The following values are all machine-learning estimates of the named functional's results, rather than calculations or measurements. Some random noise has been added.

For interstitial H at the Si(001) face beneath a layer of Nb3Ge (remark: an idealized interface), the solute segregation energy (energy with the dopant at its preferred interface site less that with it in the semiconductor) expected from ML-estimated r2SCAN is -1.49 eV.
Modelling the Mo3Ga/Si(111) heterointerface hosting Sn on the Si sublattice (remark: an idealized interface) with ML-estimated r2SCAN, one finds that the solute segregation energy (energy with the dopant at its preferred interface site less that with it in the semiconductor) is 0.0 eV.
Density functional theory with ML-estimated HSE06 puts the binding energy (drop in energy from two distant neutral defects to one neutral pair) for the 1NN complex of Zn at an interstitial site with one Pt atom in an interstitial position in zinc-blende ZnSe at about 1.5 eV.
According to ML-estimated HSE06, the pair binding energy (energy of the isolated neutral defects minus that of the neutral pair) for the nearest-neighbour configuration of the B_i defect and an extra Ta atom between lattice sites in SiGe, ordered as zinc blende (the real alloy is random) equals about 2.16 eV.
For an interstitial Pd atom trapped by a vacant site bordered by four S in substitutional positions in silicon (remark: all defects neutral), we find the ML-estimated HSE06 binding energy of the added interstitial to be 0.8 eV.
For the relaxed separation work for Au(111)/rutile-type RuO2(101) with B at 11.3 atoms per nm² between film and substrate (remark: not checked against measurements), the ML-estimated r2SCAN value is 1.1 J/m2.
Going by ML-estimated r2SCAN, the dopant segregation energy (best interface site relative to the semiconductor interior, negative if the interface is preferred) for an extra O atom between lattice sites at the Si(001) face beneath a layer of amorphous Ta0.7La0.3O2.2 (remark: an idealized interface; a learned potential made the glass) should be about -0.4 eV.
If ML-estimated HSE06 is used for one Ni atom in place of a host Ge atom paired with Ta at an interstitial site at nearest-neighbour distance in SiGe (F-43m), the resulting defect binding energy (pair and separate parts all uncharged, positive means bound) is about 2.2 eV.
Property: work of separation; system: an overlayer of CuAu(101) on TaC(001) (rock salt structure) with an amount of Zr equivalent to 0.33 ML at the buried interface (remark: this method has passed no lab check, and failed one on pairs that react); ML-estimated r2SCAN+rVV10 value: 2.88 J/m².
Going by ML-estimated HSE06, the pair binding energy for interstitial O and substitutional Re side by side in germanium (remark: all defects neutral) should be 1.02 eV.
